Estimates, from a fitted model

compound | ML-estimated shear modulus μ [GPa]
Ni2CO4 is 69
La2NiHfO6 is 81
tetragonal TaNbGa2O8 (space group P42/mnm, tetragonal) is 95
Cs2HfTiF10 is 15.2
Rh2TiZnBi2 is 39.3
Nb0.9Ta0.1Sn0.996 is 68
Nb0.9Ta0.1C0.99 is 206
Sc2HC is 65
Ba2Na2FeSe2O2 is 25.8
Co5Ge3 is 76
Rb3Sc is 1.56
K6NaSnP3 is 9.5
Zr0.3La0.7C0.97 is 54
Si4Ni3 is 74
Ga2.533Al0.447O4 is 79
rhombohedral Mn0.98Mg0.01Ca0.0098La0.0002CO3 (space group R-3c, rhombohedral) is 48.0
CMoNi is 121
CoAl1.6Tl0.4 is 68
ZrFe is 65
dichromium carbide is 136
Ga6P is 35.9
Y2SrAl2O7 is 109
Sr5Ga3 is 10.8
MgSnF4 is 22.2
TiZnCo2Sb2 is 56